Estimated by a model fitted to DFT

Fm-3m ZrC(100) on Cmcm HfSi2(001)
functional: estimated r²SCAN+rVV10
work of separation: 2.29 J m-2